Surrogate-model predictions

* monoclinic HfO2, tin at a hafnium site beside cadmium on the hafnium site: ML-predicted HSE06 (remark: shallow levels aren't counted) transition level for -2/-4 relative to the VBM 4.86 eV